Surrogate-model predictions

## I4/mmm In(101) on P63/mmc Tl(0001)
ML-r2SCAN+rVV10 results
work of separation W_sep: 0.9 J m-2